Estimates for ideal, clean interfaces

Q: What does ML-estimated r2SCAN+rVV10 give for a film of hexagonal Pt2B(0001) on cubic LaAlO3(110) (remark: this method failed a lab check: work of separation)?
A: The work of separation is 1.42 J/m².

Q: What does ML-estimated r2SCAN+rVV10 give for a film of monoclinic Ba2Bi2O5(100) on rhombohedral RbSmO2(10-14)?
A: The work of separation is 0.56 J/m².

Task: estimate the ML-estimated r2SCAN+rVV10 result for P63/mcm Zr5Si3(0001) on P4/mmm MnPd(110).
Answer: work of separation 3.23 J/m²

Task: estimate the ML-estimated r2SCAN+rVV10 result for a film of tetragonal CoPt(100) on tetragonal Mo5Ge3(101).
Answer: work of separation 4.07 J/m²